Surrogate-model predictions

At the ML-estimated r2SCAN+rVV10 level, La(001) on BaO(001) (rock salt structure) (remark: this method failed a lab check: a work of adhesion's change between two substrates) shows a work of separation of 1 J/m^2.
At the ML-estimated r2SCAN+rVV10 level, I41/amd YSi2(103) on Pm-3m HfIr3(100) shows a work of separation of 5.9 J/m^2.
At the ML-estimated r2SCAN+rVV10 level, Pm-3m NdCd(110) on Im-3 IrSb3(110) (remark: this method failed a lab check: work of separation) shows a work of separation of 2.2 J/m^2.
According to ML-estimated r2SCAN+rVV10, Mo(110) on top of ZnF$_2$(110) (remark: this method failed a lab check: a work of adhesion's change between two substrates) has a work of separation of 1 J/m^2.
At the ML-estimated r2SCAN+rVV10 level, WP$_2$(111) [Cmc2$_1$] with a Cu$_3$Sn(021) [Pmmn] overlayer shows a work of separation of 2.2 J/m^2.
At the ML-estimated r2SCAN+rVV10 level, HgPo(110) [Fm-3m] with a Pd$_{16}$S$_7$(110) [I-43m] overlayer shows a work of separation of 2.1 J/m^2.
At the ML-estimated r2SCAN+rVV10 level, ScNbO$_4$(110) [P2/c] with a ZrB$_{12}$(110) [Fm-3m] overlayer (remark: this method failed a lab check: work of separation) shows a work of separation of 2 J/m^2.
At the ML-estimated r2SCAN+rVV10 level, Ru(0001) on TiSi2(010) (C49 structure) (remark: this method has passed no lab check, and failed one on pairs that react) shows a work of separation of 4.8 J/m^2.
According to ML-estimated r2SCAN+rVV10, Pd(001) on top of BaO(001) (remark: this method failed a lab check: a work of adhesion's change between two substrates) has a work of separation of 1.2 J/m^2.
According to ML-estimated r2SCAN+rVV10, Ni$_3$B(001) [Pnma] with a NbP(001) [I4$_1$md] overlayer has a work of separation of 4.6 J/m^2.
At the ML-estimated r2SCAN+rVV10 level, V$_3$B$_2$(110) [P4/mbm] with a FeB(110) [Pnma] overlayer shows a work of separation of 5.2 J/m^2.
At the ML-estimated r2SCAN+rVV10 level, CaZn$_2$As$_2$(10-11) [P-3m1] with a ZnGeN$_2$(100) [Pna2$_1$] overlayer shows a work of separation of 1.1 J/m^2.
At the ML-estimated r2SCAN+rVV10 level, P63/mmc K3Sb(10-11) on P63/mmc K3Bi(10-11) shows a work of separation of 0.6 J/m^2.
At the ML-estimated r2SCAN+rVV10 level, Fd-3m ZrMo2(111) on F-43m ScAuSn(100) (remark: this method failed a lab check: work of separation) shows a work of separation of 3.5 J/m^2.
At the ML-estimated r2SCAN+rVV10 level, P4/nmm AgLaOS(001) on R-3m CsICl2(12-32) shows a work of separation of 0.8 J/m^2.
According to ML-estimated r2SCAN+rVV10, FeGa$_3$(111) [P4$_2$/mnm] with a BaAl$_2$O$_4$(10-10) [P6$_3$22] overlayer has a work of separation of 1.3 J/m^2.
At the ML-estimated r2SCAN+rVV10 level, PbF$_2$(110) [Fm-3m] with an InAs(100) [F-43m] overlayer shows a work of separation of 0.7 J/m^2.
At the ML-estimated r2SCAN+rVV10 level, Cu$_2$O(111) [Pn-3m] with a Hf$_2$Ge(112) [I4/mcm] overlayer (remark: this method failed a lab check: work of separation) shows a work of separation of 3.3 J/m^2.
According to ML-estimated r2SCAN+rVV10, P4/mbm Hf3Ge2(100) on Fm-3m ScN(100) (remark: this method failed a lab check: work of separation) has a work of separation of 2 J/m^2.
At the ML-estimated r2SCAN+rVV10 level, Cmcm TiSi2(001) on P-3m1 Nd2O3(0001) (remark: this method failed a lab check: work of separation) shows a work of separation of 1.3 J/m^2.
At the ML-estimated r2SCAN+rVV10 level, Co$_2$MnGe(110) [Fm-3m] with a WN(0001) [P-6m2] overlayer shows a work of separation of 5.4 J/m^2.
At the ML-estimated r2SCAN+rVV10 level, PtTe(0001) [R-3m] with a PaN(111) [Fm-3m] overlayer shows a work of separation of 2.2 J/m^2.
At the ML-estimated r2SCAN+rVV10 level, Pm-3m SrTiO3(100) on Cmcm AgCuS(110) shows a work of separation of 0.9 J/m^2.
According to ML-estimated r2SCAN+rVV10, Sr$_2$Ge(001) [Pnma] with a C(0001) [P6$_3$/mmc] overlayer (remark: this method failed a lab check: work of separation) has a work of separation of 0.6 J/m^2.
According to ML-estimated r2SCAN+rVV10, MnAl(001) [P4/mmm] with an YSi(111) [Cmcm] overlayer has a work of separation of 2.7 J/m^2.
At the ML-estimated r2SCAN+rVV10 level, YB$_{12}$(111) [Fm-3m] with a ThTe(110) [Pm-3m] overlayer shows a work of separation of 3.5 J/m^2.
According to ML-estimated r2SCAN+rVV10, Cmcm Gd3NbO7(100) on Fm-3m Cs2PbCl6(110) has a work of separation of 1.6 J/m^2.
According to ML-estimated r2SCAN+rVV10, Nb$_2$AlC(0001) [P6$_3$/mmc] with a HfTe$_5$(010) [Cmcm] overlayer has a work of separation of 2.2 J/m^2.
At the ML-estimated r2SCAN+rVV10 level, Pm-3m TmAu(100) on Pnma Ca2Si(001) (remark: this method failed a lab check: work of separation) shows a work of separation of 1.9 J/m^2.
At the ML-estimated r2SCAN+rVV10 level, BaSe$_3$(100) [P-42$_1$m] with a GaSb(111)A [F-43m] overlayer shows a work of separation of 1 J/m^2.
According to ML-estimated r2SCAN+rVV10, OsSi(100) [P2$_1$3] with a CdAs$_2$O$_6$(10-10) [P-31m] overlayer has a work of separation of 3.8 J/m^2.
According to ML-estimated r2SCAN+rVV10, Ir$_2$Si(001) [Pnma] with a MnPt(001) [P4/mmm] overlayer has a work of separation of 4.1 J/m^2.